Source of all values: a machine-learned model estimating the named method's output, not calculations or measurements. Some random noise has been added.

The ML-estimated r2SCAN+rVV10 prediction for the relaxed interfacial work of separation of the In(101)/Hf-terminated SrHfO3(101) interface with an amount of fluorine equivalent to 1/4 ML (remark: this method failed a lab check: a work of adhesion's change between two substrates) is 1.3 J/m2.
The value we adopt for the ML-estimated r2SCAN work of adhesion (energy per area to part the interface into relaxed surfaces, leaving the impurity where the energy is lower) of the Ag(111)/Pd2Si(11-21) stack with a sheet density of 1.2e15 carbon atoms per cm² between the layers (remark: not checked against measurements) is about 0.7 J/m2.
What does ML-estimated r2SCAN+rVV10 give for the relaxed work of separation of LiNbO3(11-20) covered first with carbon at 3.7 atoms per nm² and then with Pt(001) (remark: this method failed a lab check: a work of adhesion's change between two substrates)? about 0.8 J/m2.
In the ML-estimated r2SCAN description of Rh(111) on IrO2(101) with 11.2 atoms of carbon per square nanometre between them (remark: not checked against measurements), the relaxed separation energy per unit area is 2.6 J/m2.
We report the ML-estimated r2SCAN+rVV10 impurity-modified work of separation for Pd(001) on Pd-terminated PdCoO2(0001) with hydrogen at an areal density of 8.5 nm^-2 between them (remark: this method has passed no lab check, and failed one on pairs that react) as 3.7 J/m2.
Modelling a layer of Pt(001) on a substrate of PtCoO2(11-20) with an amount of chlorine equivalent to 0.45 ML sandwiched between them (remark: this method has passed no lab check, and failed one on pairs that react) with ML-estimated r2SCAN+rVV10, one finds that the work of separation (relaxed, with the impurity staying on whichever surface gives the lower energy) is 1.2 J/m2.
Density functional theory with ML-estimated r2SCAN puts the separation energy per unit area (after relaxation, impurity kept on the side that minimizes the energy) for the Ta(110)/HfC(001) stack with 13.1 atoms/nm² of carbon between the layers (remark: not checked against measurements) at 2.22 J/m2.
For reference, the ML-estimated r2SCAN+rVV10 work of separation (relaxed separated slabs minus the joined interface, per unit area, with the impurity on its preferred side) for an overlayer of Al3Sc(111) on VSi-terminated V3Si(001) with a sheet density of 1.1e15 fluorine atoms per cm² at the buried interface (remark: this method has passed no lab check, and failed one on pairs that react) is 1.1 J/m2.
Method: ML-estimated r2SCAN+rVV10; property: work of adhesion (energy per area to part the interface into relaxed surfaces, leaving the impurity where the energy is lower); structure: the Fe(110)/ZnF2(110) interface with 1.2e15 hydrogen atoms per square centimetre (remark: this method failed a lab check: a work of adhesion's change between two substrates); value: about 1.0 J/m2.
